{"formula": "MoGa₂O(PO₄)₂", "sg": "C2", "xc": "ML-r2SCAN+U", "crystallographic density Dx [g/cm³]": 3.95}
{"formula": "Mg₂Ni₃Sn", "sg": "P6₃/mmc", "xc": "ML-r2SCAN meta-GGA", "worst-axis ρ0λ [×10⁻¹⁶ Ω m²]": 23.7}
{"formula": "ordered Ba₀.₅Sr₀.₅S", "sg": "P4/mmm", "xc": "ML-r2SCAN+rVV10 shifted to the HSE06 gap", "refractive index in the long-wavelength limit": 2.09}
{"formula": "Y3Sn2Ge2", "sg": "Immm", "xc": "ML-r2SCAN meta-GGA", "maximum Drude plasma frequency [eV]": 4.60}
{"formula": "Mn2FeSi2Ni7Mo2", "sg": "Cmmm", "xc": "ML-r2SCAN meta-GGA", "density of states at the Fermi level [per eV per atom]": 0.562}
{"formula": "SrIn₉Ga₃Ru₃", "sg": "P1", "xc": "ML-r2SCAN meta-GGA", "ε′(633 nm)": 6.2}
{"formula": "UGa13Pd2Au5", "sg": "C2/m", "xc": "ML-r2SCAN meta-GGA", "maximum integrated spin magnetization within an atomic sphere [μ_B]": 2.50}
{"formula": "ScRh₄Si₆", "sg": "I-42m", "xc": "ML-r2SCAN meta-GGA", "absorption cross section per unit volume of a small sphere in water from 400 to 700 nm [μm²/μm³]": 9.3}
{"formula": "Fm-3m SrF2(110) on Fm-3m PbS(100)", "xc": "ML-r2SCAN+rVV10 with HSE06 band edges", "conduction-band edge of the film above that of the substrate [eV]": 3.55}
{"formula": "Ba3Y6Fe5Ni2N14", "sg": "P4/mmm", "xc": "ML-r2SCAN meta-GGA", "elastic modulus c13 [GPa]": 71}
{"formula": "FeNi₃AgRu₃", "sg": "Cm", "xc": "ML-r2SCAN meta-GGA", "hyperbolic bandwidth [eV]": 0.000}
{"formula": "NiCo", "sg": "Pm-3m", "xc": "ML-r2SCAN meta-GGA", "remark": "probably metallic, and in good metals electrons carry most of the heat", "minimum lattice thermal conductivity [W/(m·K)]": 1.44}
{"formula": "Cd₂ScPO₆", "sg": "C2/c", "xc": "ML-r2SCAN meta-GGA", "pressure coefficient of the band gap dE_g/dP [meV/GPa]": 34}
{"formula": "ordered Ba₁.₅Sr₅.₅Te₉Pb₂", "sg": "C2/m", "xc": "ML-r2SCAN + SOC", "energy separation of the spin-split valence bands [meV]": 0.00}
{"formula": "VAgPt", "sg": "Imm2", "xc": "ML-r2SCAN meta-GGA", "crystallographic density Dx [g/cm³]": 12.8}
{"formula": "YVUO₆", "sg": "P4₂nm", "xc": "ML-r2SCAN+U and HSE06", "wavenumber of the most intense infrared band [cm-1]": 373}
{"formula": "Rh₂TiAl", "sg": "I4/mmm", "xc": "ML-r2SCAN meta-GGA", "E-modulus [GPa]": 263}
{"formula": "Y2Fe3Si6Ir5", "sg": "R3m", "xc": "ML-r2SCAN meta-GGA", "log-log slope of magnetic moment versus volume": 1.63}
{"formula": "Pt₃SnSe₄", "sg": "P6₃/mmc", "xc": "ML-r2SCAN+rVV10", "density of states at the Fermi level [per eV per atom]": 0.377}
{"formula": "Sr₂Cu₂ZnO₂S₂", "sg": "I4/mmm", "case": "(001) face", "xc": "ML-r2SCAN meta-GGA", "direction-averaged surface stress (tensile positive) [N/m]": -0.89}
{"formula": "K₃TeO₃H₃", "sg": "R3", "xc": "ML-HSE06 hybrid DFT", "estimated smallest same-k valence-to-conduction gap with SOC [eV]": 4.01}
{"formula": "Pr₁₂Re₅La₁₅", "sg": "P-62m", "xc": "ML-r2SCAN meta-GGA", "absorption cross section per unit volume of a small sphere in water from 700 to 1350 nm [μm²/μm³]": 4.21}
{"formula": "YTb₄As₅", "sg": "Immm", "xc": "ML-r2SCAN meta-GGA", "remark": "probably metallic, and in good metals electrons carry most of the heat", "minimum lattice thermal conductivity [W/(m·K)]": 0.673}
{"formula": "HgIn2Te4", "sg": "I-4", "xc": "ML-r2SCAN shifted to the HSE06 gap + SOC", "optical birefringence (λ → ∞)": 0.0257}